All values below are estimates from a machine-learned model of what the named method would give, not calculations or measurements. Some random noise has been added.

The predicted segregation energy (dopant energy at the best interface site minus that inside the semiconductor) for a single In atom replacing Si placed at the LuSi-on-SiGe(001) interface (remark: an idealized interface), using ML-estimated r2SCAN, is about -0.8 eV.
The short answer is that the ML-estimated r2SCAN solute segregation energy (energy with the dopant at its preferred interface site less that with it in the semiconductor) for the amorphous TaYO4/Si(001) interface with a single Al interstitial (remark: an idealized interface; a learned potential made the glass) is about -2.40 eV.
ML-estimated r2SCAN puts the bulk-to-interface segregation energy for an interface between W and Si(111) containing interstitial F (remark: an idealized interface) at about -1.0 eV.
For the minimum segregation energy (interface minus semiconductor interior, at the most favourable site) of an interface between VN and Si(001) containing the In-on-Si substitution (remark: an idealized interface), ML-estimated r2SCAN yields -1.4 eV.
Method: ML-estimated r2SCAN; property: segregation energy per dopant atom; structure: one Sb atom in place of a host Si atom at the interface between LaRh3 and Si(111) (remark: an idealized interface); value: -1.1 eV.
The ML-estimated r2SCAN interfacial dopant segregation energy for one Nb atom in an interstitial position where PtIn2 (relaxed from COD 9009697) meets Ge(110) (remark: an idealized interface) is about -2.41 eV.
The predicted energy of segregation (dopant at the optimal interface site minus dopant in the semiconductor) for the Ru interstitial sitting between the Ru2Si film and the SiGe(001) surface (remark: an idealized interface), using ML-estimated r2SCAN, is -2.3 eV.
Modelling WB on Si(001) with a substitutional N atom at the interface (remark: an idealized interface) with ML-estimated r2SCAN, one finds that the bulk-to-interface segregation energy is -2.69 eV.
The ML-estimated r2SCAN prediction for the segregation energy (minimum dopant energy over interface sites minus its energy within the semiconductor) of the Sc interstitial at the interface that Si(111) forms with Re (remark: an idealized interface) is about -1.5 eV.
ML-estimated r2SCAN puts the bulk-to-interface segregation energy for the Sc/Si(001) heterointerface hosting the Cr_i defect (remark: an idealized interface) at -2.4 eV.
For the segregation energy (energy change on moving the dopant from inside the semiconductor to its most stable interface site) of O at an interstitial site at the interface that Si(110) forms with Ti3Cu4 (remark: an idealized interface), ML-estimated r2SCAN yields about -1.9 eV.
The dopant segregation energy that ML-estimated r2SCAN assigns to an interstitial Hf atom at the interface between PdIn and Ge(001) (remark: an idealized interface) is about -2.8 eV.
Using ML-estimated r2SCAN, we find that the interface segregation energy for the CoSi2 (fluorite type)/Si(111) interface with Sb on the Si sublattice (remark: an idealized interface) is -0.7 eV.
The predicted dopant segregation energy (positive if the dopant prefers the semiconductor interior to every interface site) for the PtGa2/SiGe(110) interface with a single Fe interstitial (remark: an idealized interface), using ML-estimated r2SCAN, is about -1.9 eV.
The table lists the ML-estimated r2SCAN bulk-to-interface segregation energy for Ga on a host lattice site at the interface that SiGe(001) forms with Cr (remark: an idealized interface) as about -0.5 eV.
The ML-estimated r2SCAN functional places the dopant segregation energy (best interface site relative to the semiconductor interior, negative if the interface is preferred) for an interstitial Ru atom at the junction of Lu3Si5 and Si(111) (remark: an idealized interface) at about -2.47 eV.
Applied to the Fe_i defect at the boundary between Si(111) and a film of Nb3Ge (remark: an idealized interface), ML-estimated r2SCAN gives the segregation energy (final minus initial energy as the dopant leaves the semiconductor interior for the best interface site) as -2.9 eV.
Note that the ML-estimated r2SCAN bulk-to-interface transfer energy (dopant energy at the best interface site minus that in the semiconductor) for the CoSi2/Ge(111) interface with Mg substituting for Ge (remark: an idealized interface) is -0.73 eV.
